Li2Cu2NpS4 in #12; ML-DFT-r2SCAN; average longitudinal optical (LO) phonon energy 33.8 meV
NGO in #167; ML-DFT-r2SCAN; average longitudinal optical (LO) phonon energy 63.0 meV
Li2SrV4O12 in P4/nbm; ML-DFT-r2SCAN; average longitudinal optical (LO) phonon energy 63.1 meV
Er2Te5O13 in #2; ML-DFT-r2SCAN; average longitudinal optical (LO) phonon energy 51.9 meV
HgBeS2 in #33; ML-DFT-r2SCAN; average longitudinal optical (LO) phonon energy 28.7 meV
lithium stannate in #15; ML-DFT-r2SCAN; average longitudinal optical (LO) phonon energy 68.2 meV
KNaNdNbS5 in #129; ML-DFT-r2SCAN; average longitudinal optical (LO) phonon energy 28.8 meV
dithallium tritelluride in #62; ML-r2SCAN+rVV10 and r2SCAN; average longitudinal optical (LO) phonon energy 12.0 meV